Read every value below as a machine-learned estimate of what the stated method would give, not as a calculation or measurement. Some random noise has been added.

The E_b (energy cost of separating the pair) for neutral pair from neutral constituents obtained with estimated HSE for the Ag_i-Zr_In complex in cubic indium(III) oxide is 0.05 eV.
The estimated HSE functional places the binding energy (energy released on pairing) for neutral defects for Cd incorporated on the Ga sublattice complexed with a Pt interstitial in zinc-blende gallium(III) arsenide (F-43m, No. 216) at 1.6 eV.
Within estimated HSE, the E<sub>b</sub> for neutral pair from neutral constituents (positive = bound) for the antimony–cobalt complex (Sb<sub>Al</sub>–Co<sub>i</sub>) in rhombohedral lanthanum aluminate (R-3c) comes to 0.1 eV.
The entry for Cl on O's site next to Si on O's site in alpha-SnO (P4/nmm) records the estimated HSE association energy for neutral pair from neutral constituents (energy cost of separating the pair) as 0.9 eV.
Entry for Cr on Zr's site next to Zn on Hf's site in HfZrO4 (Pc, an ordered alloy): estimated HSE complex binding energy (neutral defects, energy cost of separating the pair) = 1.43 eV.
According to estimated HSE, the pair binding energy for neutral pair from neutral constituents (> 0 is attractive) for a vacancy of O next to P on O's site in tetragonal SrTiO3 (I4/mcm) equals 2.80 eV.
For a pair made of a substitutional Se atom and a Hf interstitial defect in diamond (C), estimated HSE gives the binding energy (positive means attraction) for neutral pair from neutral constituents as 0.85 eV.
Here the binding energy of the complex for neutral defects (positive = bound) for a substitutional nickel impurity at the silicon site paired with a substitutional zirconium impurity at the hafnium site (NiSi–ZrHf) in hafnon (hafnium(IV) silicate) is given by estimated HSE as 0.1 eV.
We consider the antimony-ruthenium pair (SbLa–RuLa) in hexagonal lanthanum oxide (P3̄m1), for which the estimated HSE association energy (positive if bound) for neutral defects is about 0.5 eV.
Checked the estimated HSE binding energy (positive if they attract) (between neutral defects) for a pair made of a substitutional Se impurity at the As site and an interstitial Ag atom in zinc blende AlAs and got -0.04 eV.
For a silicon atom occupying a zinc lattice site next to a bismuth atom occupying a zinc lattice site in zincblende TeZn, the estimated HSE binding energy (positive if they attract) (between neutral defects) is 0.7 eV.
